Neural-network predictions for possibly hypothetical materials

[ML-r2SCAN on a learned potential's paths] SrAgGe (space group Imm2), Sr vacancy diffusion, path: the easiest: migration barrier = 1.19 eV
[ML-r2SCAN+rVV10] amorphous Pt45Hf21Ta17Ti17 oxide (remark: a learned potential made the glass): density = 7.76 g/cm³
[ML-DFT-r2SCAN] film of TiS on InAlP₂ (001): interface energy = 0.61 J/m²
[an ML model of a learned potential] amorphous Al73Ge27 oxide: density = 3.24 g/cm³
[ML-DFT-r2SCAN] In₈Au₂Si (space group Imm2): bulk modulus = 56 GPa
[ML-r2SCAN+rVV10 with HSE06 band edges] cubic RbAu (110) contacted by cubic RuAl (100) (remark: this method failed a lab check): electron barrier = -0.17 eV
[ML-r2SCAN+rVV10] NiAl(110) on In2O3(110) (bixbyite structure) (remark: this method failed a lab check): work of separation = 1.86 J/m²
[ML-DFT-r2SCAN] Hf30RhIn4CBi18 (space group P31m): shear modulus = 52 GPa
[ML-r2SCAN with hybrid band edges] interface between a-Hf₂Sc₂O₇ and 1L-MoTe₂ (remark: a learned potential made the glass; this method failed a lab check): electron barrier = 2.06 eV
[ML-DFT-r2SCAN] PuFeAl₂ (space group Cmcm): plasma frequency = 2.49 eV
[ML-r2SCAN with HSE06 band edges] BaCu₂SnS₄ (space group P3₁21), Dy replacing Sn, under the most favorable growth conditions for the defect (remark: further charges may be stable): formation energy with Fermi level in mid gap = 1.31 eV
[ML-DFT-r2SCAN] ordered Hf₀.₂₅Zr₀.₇₅FeAsN (space group I4̄2m): energy of formation = -0.95 eV/atom
[ML-DFT-r2SCAN] fcc Au, single arsenic impurity atom: heat of solution from its element = 0.94 eV
[ML-revTPSS] Mn₁₅Ni₁₂Hg₈ (space group P2): predicted band gap = 0.00 eV
[ML-DFT-r2SCAN] AgPbAsS₃ (space group P2₁/c): static permittivity = 26.1
[ML-DFT-r2SCAN] amorphous Ge54Al46 oxynitride with 17% N (remark: a learned potential made the glass): predicted gap with tail states = 3.03 eV
[ML-DFT-r2SCAN] Fe2Rh5Ge (space group Pbam), (111) surface: surface energy = 2.21 J/m2
[ML-DFT-r2SCAN] CaMg₆Ag₄ (space group P3̄): plasma frequency = 5.49 eV
[ML-r2SCAN+rVV10 with HSE06 band edges] Bi(0001) on CaTiO3(100) (orthorhombic perovskite structure): electron barrier = 0.49 eV
[ML-DFT-r2SCAN] Ti₈CN₃ (space group P3m1), (0001) surface: surface energy = 2.37 J/m2
[ML-DFT-r2SCAN] Ru in Au at 900 K: free energy of segregation to grain boundaries = -0.11 eV
[ML-DFT-r2SCAN] LaAuOSe (space group P2₁): electronic permittivity = 6.83
[ML-DFT-r2SCAN] ordered ThAs₀.₂P₀.₈ (space group Immm): energy of formation = -1.72 eV/atom
[ML-r2SCAN with HSE06's shift] a-Bi₀.₂₆Te₀.₅₆S₀.₁₈ (remark: a learned potential made the glass; this method failed a lab check): predicted Tauc gap = 0.82 eV
[ML-DFT-r2SCAN] LiCa2GaSe4 (space group I-42m), temperature: 300: mean lattice thermal conductivity with one isotope of each element at 300 K by the Boltzmann equation in r2SCAN = 1.55 W/(m K)
[ML-DFT-r2SCAN] FeRhGe (space group P-62m), (11-21) surface: surface energy = 1.44 J/m2
[ML-r2SCAN+rVV10 with HSE06 band edges] tetragonal LaCuOS (001)/tetragonal BaO₂ (110) interface: valence offset (film less substrate) = 1.43 eV
[ML-r2SCAN with HSE06 band edges] Zn₂GeO₄ (space group I4̄2d), missing Zn atom, under the most favorable growth conditions for the defect (remark: further charges may be stable): formation energy with Fermi level in mid gap = 4.05 eV
[ML-HSE06, on the structure from r2SCANh] BaGe₂P₂ (space group P4₂mc): electronic permittivity in HSE06 = 10.0
[ML-DFT-r2SCAN] crystalline Zr3TiN4 on amorphous ZrO2 with 2 O/nm² between them (remark: a learned potential made the glass; this method failed a lab check): effective work function = 3.72 eV
[ML-DFT-r2SCAN] Sn₆TaOF₁₅ (space group Cc): hole mass = 6.6 m_e
[ML-DFT-r2SCAN] MgCoBO₄ (space group C2/m): bulk modulus = 196 GPa